Estimates from a network trained on simulations for materials that may not exist (not first-principles results).

Ta/GaN(000$\bar{1}$); ML-r2SCAN with HSE06 band edges (remark: this method failed a lab check); n-type Schottky barrier height: 0.70 eV
Ni5Ga3 on InAs(110); ML-r2SCAN with HSE06 band edges (remark: this method failed a lab check); n-type Schottky barrier height: -0.45 eV
Hf$_{2}$Ga$_{3}$/AlN(0001); ML-r2SCAN with HSE06 band edges (remark: this method failed a lab check); n-type Schottky barrier height: 2.45 eV
RhIn/GaSb(110); ML-r2SCAN with HSE06 band edges (remark: this method failed a lab check); n-type Schottky barrier height: 0.38 eV